Source of all values: a machine-learned model estimating the named method's output, not calculations or measurements. Some random noise has been added.

We consider the Sb_Sn substitutional defect and an interstitial Cu atom on neighbouring sites in SnO2 (P42/mnm), for which the ML-predicted HSE06 neutral binding energy (referenced to the two isolated neutral defects, positive if pairing is favoured) is 0.0 eV.
For one Au atom in an interstitial position at the boundary between Ge(001) and a film of Tl (remark: an idealized interface), the ML-predicted r2SCAN solute segregation energy (energy with the dopant at its preferred interface site less that with it in the semiconductor) is -2.8 eV.
For the Zn_Ge substitutional defect directly beside an extra Ru atom between lattice sites in SiGe, ordered as zinc blende (the real alloy is random), ML-predicted HSE06 gives the pair binding energy (energy of the isolated neutral defects minus that of the neutral pair) as 1.9 eV.
Our ML-predicted HSE06 estimate of the pairwise binding energy for Be at a site normally held by Ti and a vacant O site side by side in rutile TiO2 (remark: all defects neutral) is about 4.0 eV.
In the ML-predicted r2SCAN description of Hf5Ge3 (Mn5Si3 type) on Si(111) with the F_i defect at the interface (remark: an idealized interface), the bulk-to-interface segregation energy is -2.3 eV.
When the Bi-on-Si substitution at an interface site in the RhSi (FeSi type)/SiGe(110) stack (remark: an idealized interface) is treated with ML-predicted r2SCAN, the best-site segregation energy (interface minus semiconductor interior) is -1.0 eV.
The ML-predicted HSE06 functional places the defect binding energy (pair and separate parts all uncharged, positive means bound) for a complex of an extra Hf atom between lattice sites and substitutional La at nearest-neighbour separation in Ge at 2.2 eV.
The ML-predicted HSE06 functional places the pairwise binding energy for a defect pair in SiGe (F-43m) with a single Pd atom replacing Si next to Li at an interstitial site (remark: all defects neutral) at 2.1 eV.
What does ML-predicted r2SCAN give for the interface segregation energy (lowest-energy interface site minus semiconductor bulk site) of one O atom in an interstitial position at the interface of Ge(111) with an overlayer of Bi (remark: an idealized interface)? -0.8 eV.
With exchange and correlation described by ML-predicted r2SCAN, the interface segregation energy (lowest-energy interface site minus semiconductor bulk site) for one N atom in an interstitial position sitting between the amorphous Ta0.8Zr0.2O2.4 film and the SiGe3(001) surface (remark: an idealized interface; a learned potential made the glass) is about -1.9 eV.
With the ML-predicted HSE06 functional, the defect-defect binding energy for the nearest-neighbour pair of the Li interstitial and vanadium on a host lattice site in silicon (remark: all defects neutral) works out to about 1.2 eV.
For an overlayer of Ga(010) on rutile-type MgF2(100) with 4.5e14 Al atoms per square centimetre at the buried interface (remark: this method failed a lab check: a work of adhesion's change between two substrates), the work of separation at the ML-predicted r2SCAN+rVV10 level of theory is 0.4 J/m2.
Density functional theory with ML-predicted r2SCAN+rVV10 puts the relaxed adhesion energy (work per area to split the interface, minimized over which surface keeps the impurity) for Ir(111) deposited over a sheet density of 1.2e15 S atoms per cm² on polar orthorhombic hafnia-type HfO2(110) (remark: this method failed a lab check: a work of adhesion's change between two substrates) at about 0.6 J/m2.
ML-predicted r2SCAN | an overlayer of Os(0001) on δ-MoN-type MoN(0001) with Ti at an areal density of 7.0 nm^-2 at the buried interface (remark: not checked against measurements) | relaxed adhesion energy (work per area to split the interface, minimized over which surface keeps the impurity) | about 3.5 J/m²
The ML-predicted r2SCAN number for the bulk-to-interface segregation energy of the Ti/SiGe(001) interface with the Sc interstitial (remark: an idealized interface) is about -2.53 eV.
